Properties predicted by machine learning for real and hypothetical materials (not calculations):

amorphous SrO-doped GeO2 (16 mol% SrO) by ML-DFT (r2SCAN) (remark: a learned potential made the glass) → formation energy -2.26 eV atom⁻¹
amorphous Y2O3-SiO2-Ta2O5 (40 mol% SiO2 and 8.8 mol% Ta2O5, balance Y2O3) by ML-DFT (r2SCAN) (remark: a learned potential made the glass) → formation energy -3.47 eV atom⁻¹
amorphous Se78As13Si9 by ML-r2SCAN+D3 (remark: a learned potential made the glass) → formation energy -0.07 eV atom⁻¹
amorphous Si50Sc43Y7 oxynitride with 40% N by ML-DFT (r2SCAN) (remark: a learned potential made the glass) → formation energy -2.50 eV atom⁻¹